A fitted model's guesses for possibly hypothetical materials (not first-principles results).

fcc Pt (111) grown on ε-ZnO₂H₂ (001) by ML-r2SCAN+rVV10 (remark: this method failed a lab check) -> W_sep 1.42 J m-2
interface of InAlP (In content 37.5%) with In₀.₃₇₅Al₀.₅Ga₀.₁₂₅As (substrate: Ge(110)) by ML-HSE06+SOC (remark: this method failed a lab check) -> conduction band step from In₀.₃₇₅Al₀.₆₂₅P to In₀.₃₇₅Al₀.₅Ga₀.₁₂₅As 0.00 eV
orthorhombic Bi₂SiO₅ (110) grown on hexagonal MoSe₂ (0001), fit 2 by ML-r2SCAN+rVV10 (remark: this method failed a lab check) -> W_sep 0.29 J m-2
Al₄SnO₈ (space group C2/m, #12), (010) surface by an ML model of the study of adsorption in HSE06 (starting from r2SCAN's structures) -> E_ads of H₂O (HSE06) -1.42 eV
Li9Mg6InCuHg3 (space group I-42m) by ML-r2SCAN+rVV10 -> plasma frequency ωp 5.85 eV
KAl₂PSeS (space group P2₁/m, #11) by ML-r2SCAN, quasi-harmonic to first order -> direction-averaged linear expansion coefficient αL(300 K) computed with the r2SCAN functional 16.3 ×10⁻⁶ K⁻¹
Al₂TeS₂ (space group I4₁md, #109) by ML-r2SCAN, quasi-harmonic to first order -> direction-averaged linear expansion coefficient αL(300 K) computed with the r2SCAN functional 8.8 ×10⁻⁶ K⁻¹
Ra₃Sn₂O₇ (space group I4/mmm, #139), (001) surface by an ML model of the study of adsorption in HSE06+D4 (starting from r2SCAN's structures) -> adsorption energy of fluorine from HSE06 with the D4 dispersion correction 1.18 eV